We used a machine-learned model to estimate what the named method would give for every value below; these are not calculations or measurements. Some random noise has been added.

Modelling a layer of rhenium(0001) on a substrate of rock salt-structured titanium carbide (110) with hydrogen at a dose of 1.1e15 cm^-2 sandwiched between them (remark: not checked against measurements) with ML-estimated r²SCAN, one finds that the work of separation is 3.5 J/m2.
If ML-estimated r²SCAN is used for a single antimony atom replacing Si at the buried interface of cadmium-covered silicon(111) (remark: an idealized interface), the resulting interfacial segregation energy (energy at the preferred interface site, taking the semiconductor interior as zero) is -0.8 eV.
Within the ML-estimated HSE approximation, the binding energy (positive if they attract) (between neutral defects) for a complex of a Li interstitial and a B interstitial in zinc blende GeSi (F-43m, an ordered alloy) takes the value about 1.0 eV.
Density functional theory with ML-estimated HSE puts the pair binding energy (positive means attraction) for neutral defects for carbon at an interstitial site paired with silicon-site cadmium in zircon (ZrSiO4) at 5.2 eV.
ML-estimated HSE complex binding energy (energy released on pairing) for neutral defects for a vanadium interstitial paired with a Mn interstitial in zinc blende SiGe (an ordered alloy): 1.4 eV.
The solute segregation energy (energy with the dopant at its preferred interface site less that with it in the semiconductor) for an interstitial sulfur atom sitting between the niobium (bcc) film and the silicon(110) surface (remark: an idealized interface), according to ML-estimated r²SCAN, is -1.3 eV.
With exchange and correlation described by ML-estimated HSE, the association energy (energy released on pairing) for neutral pair from neutral constituents for a C-for-S substitution adjacent to Cl in an interstitial position in molybdenite (MoS2) (P6_3/mmc) is 3.0 eV.
The predicted relaxed film-substrate work of separation for gold(111) bonded to silicon carbide (110) (zinc blende type) with a sheet density of 1.3e15 fluorine atoms per cm² in between (remark: this method failed its lab check), using ML-estimated r2SCAN+rVV10, is 0.4 J/m2.
Method: ML-estimated HSE; property: pair binding energy (neutral defects, positive = bound); structure: S at an interstitial site neighboring a Ti-for-Ga substitution in CuAu-I ordered InGaAs2 (#115, ordered alloy structure); value: 1.2 eV.
Note that the ML-estimated HSE binding energy for neutral pair from neutral constituents (positive means attraction) for C on N's site next to interstitial N in BN (F-43m) is 2.42 eV.
At the ML-estimated r²SCAN level, the solute segregation energy (energy with the dopant at its preferred interface site less that with it in the semiconductor) for the iron interstitial at the junction of Pt2Sn3 and silicon(110) (remark: an idealized interface) is about -1.07 eV.
Q: What is the ML-estimated HSE pair binding energy (neutral pair from neutral constituents, positive if bound) for P on Al's site next to Se on O's site in α-Al2O3 (R-3c)? A: 0.6 eV.
As for a vacancy of S next to Si on Mo's site in 2H-MoS2 (P63/mmc), the binding energy (positive = bound) for neutral defects with ML-estimated HSE comes out at 2.3 eV.
